Moreover, AlSe has an ML-estimated direct gap of 2.63 electron volts.